Machine-learning estimates, not calculations

{"compound": "bixbyite In2O3", "space_group": "Ia-3", "system": "Mg on In's site next to Na on In's site", "method": "surrogate HSE06 hybrid DFT", "E_bind ((Mg_In–Na_In)′′′ formed from Mg_In′ + Na_In′′, positive if bound) [eV]": -0.78}
{"compound": "β-N4Si3", "system": "complex of Si-site Li and Si-site B", "method": "surrogate HSE06 hybrid DFT", "E_bind ((B_Si–Li_Si)^{×} formed from B_Si^{×} + Li_Si^{×}, positive if bound) [eV]": 1.09}